Surrogate-model predictions

Task: estimate the ML-predicted DFT (r2SCAN) result for interstitial oxygen diffusion in GaAs (gallium arsenide) (charge state 0).
Answer: migration barrier 1.9 eV

Task: estimate the ML-hybrid DFT (HSE06) result for germanium at the zirconium position next to the manganese interstitial (Ge_Zr–Mn_i) in monoclinic zirconium dioxide (remark: shallow levels aren't counted).
Answer: transition level above valence band (-2/-3) 5.03 eV

Task: estimate the ML-DFT (r2SCAN) result for interstitial tin diffusion in bixbyite scandia (charge state +4).
Answer: migration barrier 2.12 eV

Q: What does ML-hybrid DFT (HSE06) give for a vacancy of C next to interstitial Cr in 3C-SiC [F-43m]?
A: The binding energy (positive if they attract) (v_C(0) + Cr_i(+1) → v_C–Cr_i(+1)) is 2.83 eV.

Q: What does surrogate hybrid DFT (HSE06) give for a lanthanum vacancy next to the lithium interstitial (V_La–Li_i) in hexagonal lanthana [P-3m1]?
A: The binding energy (positive if they attract) (v_La(-1) + Li_i(+1) → v_La–Li_i(0)) is 1.49 eV.

Q: What does estimated hybrid DFT (HSE06) give for indium at the hafnium position next to the carbon interstitial (In_Hf–C_i) in m-hafnia?
A: The binding energy (positive if they attract) (Fermi level at the conduction band's bottom) is -0.44 eV.

Task: estimate the ML-hybrid DFT (HSE06) result for cadmium at the zirconium position next to iron at the zirconium position (CdZr–FeZr) in HfZrO4 (HZO) [Pc] (ordered alloy phase) (remark: shallow levels aren't counted).
Answer: transition level above valence band (-4/-5) 5.49 eV

Q: What does surrogate DFT (r2SCAN) give for diffusion of oxygen-site chlorine via oxygen vacancies in MgO (magnesium oxide) (charge state +1)?
A: The migration barrier is 4.63 eV.

Task: estimate the surrogate hybrid DFT (HSE06) result for selenium at the phosphorus position next to a gallium interstitial (Se_P–Ga_i) in GaP (gallium phosphide) (remark: shallow levels aren't counted).
Answer: transition level above valence band (+2/0) 1.56 eV

Task: estimate the surrogate hybrid DFT (HSE06) result for niobium at the tungsten position next to the iron interstitial (Nb_W–Fe_i) in tungstenite (tungsten disulfide) [P63/mmc].
Answer: binding energy (positive if they attract) (Nb_W(-1) + Fe_i(+2) → Nb_W–Fe_i(+1)) 1.14 eV

Q: What does surrogate hybrid DFT (HSE06) give for sodium at the zinc position next to the copper interstitial (Na_Zn–Cu_i) in zincblende zinc sulphide?
A: The binding energy (positive if they attract) (Na_Zn(-1) + Cu_i(+1) → Na_Zn–Cu_i(0)) is 0.77 eV.

Q: What does surrogate hybrid DFT (HSE06) give for a nitrogen-on-aluminum antisite next to sodium at the aluminum position (NAl–NaAl) in AlN (aluminum nitride) (remark: shallow levels aren't counted)?
A: The transition level above valence band (-4/-5) is 5.23 eV.

Q: What does ML-hybrid DFT (HSE06) give for sulfur at the oxygen position next to the carbon interstitial (S_O–C_i) in rhombohedral perovskite LAO (remark: shallow levels aren't counted)?
A: The transition level below conduction band (+6/+4) is 4.55 eV.

Q: What does ML-predicted hybrid DFT (HSE06) give for silver at the strontium position next to magnesium at the strontium position (AgSr–MgSr) in tetragonal STO [I4/mcm]?
A: The binding energy (positive if they attract) (Ag_Sr(-1) + Mg_Sr(0) → Ag_Sr–Mg_Sr(-1)) is -0.01 eV.

Task: estimate the ML-predicted DFT (r2SCAN) result for interstitial rhenium diffusion in ordered zincblende InGaAs2 (charge state +3).
Answer: migration barrier 1.19 eV

Task: estimate the ML-estimated hybrid DFT (HSE06) result for a substitutional hafnium impurity next to a substitutional palladium impurity (HfSi–PdSi) in Si (silicon).
Answer: binding energy (positive if they attract) (between neutral defects) 0.56 eV

Q: What does ML-estimated hybrid DFT (HSE06) give for tellurium at the antimony position next to the manganese interstitial (Te_Sb–Mn_i) in GaSb (gallium antimonide) (remark: shallow levels aren't counted)?
A: The transition level above valence band (+2/+1) is 0.25 eV.

Task: estimate the ML-hybrid DFT (HSE06) result for germanium at the gallium position next to a gallium interstitial (Ge_Ga–Ga_i) in GaN (gallium nitride).
Answer: binding energy (positive if they attract) (Fermi level at the conduction band's bottom) 0.37 eV

Task: estimate the ML-estimated hybrid DFT (HSE06) result for the carbon interstitial next to the nitrogen interstitial (C_i–N_i) in α-quartz silica.
Answer: binding energy (positive if they attract) (Fermi level at the valence band's top) -1.02 eV

Q: What does ML-estimated hybrid DFT (HSE06) give for carbon at the silicon position next to lutetium at the silicon position (CSi–LuSi) in zincblende SiGe [F-43m] (ordered alloy phase)?
A: The binding energy (positive if they attract) (C_Si(0) + Lu_Si(0) → C_Si–Lu_Si(0)) is 0.51 eV.

Task: estimate the ML-estimated hybrid DFT (HSE06) result for beryllium at the aluminum position next to sodium at the aluminum position (BeAl–NaAl) in AlAs (aluminum arsenide) (remark: shallow levels aren't counted).
Answer: transition level above valence band (0/-1) 0.17 eV

Task: estimate the ML-predicted hybrid DFT (HSE06) result for carbon at the oxygen position next to the sodium interstitial (C_O–Na_i) in sapphire (aluminum oxide).
Answer: binding energy (positive if they attract) (C_O(+4) + Na_i(+1) → C_O–Na_i(+5)) -1.02 eV

Task: estimate the ML-hybrid DFT (HSE06) result for a substitutional carbon impurity next to a substitutional platinum impurity (CGe–PtGe) in Ge (germanium) (remark: shallow levels aren't counted).
Answer: transition level above valence band (0/-1) 0.49 eV

Task: estimate the ML-predicted hybrid DFT (HSE06) result for calcium at the gallium position next to sodium at the gallium position (CaGa–NaGa) in monoclinic gallium(III) oxide.
Answer: binding energy (positive if they attract) (Ca_Ga(-1) + Na_Ga(-2) → Ca_Ga–Na_Ga(-3)) -0.78 eV